Compound  Space group  Case  Functional  Remark  Result
NaPbAl5O9 (sodium lead aluminum oxide)  #14  Al vacancy defect (Vac_Al)  ML-HSE06  further charges may be stable  (+/0) level relative to the valence band maximum 1.2 eV
AgLa2LuO6  P21/c  -  ML-r²SCAN+U  -  incompressibility 140 GPa
Ca2InAlO5  Cmc21  -  ML-r2SCAN  without LO-TO splitting  highest-frequency Γ mode without LO–TO splitting 783 cm^-1
Al2TeS4  #87  -  ML-HSEsol  without LO-TO splitting  highest-frequency Γ mode without LO–TO splitting 518 cm^-1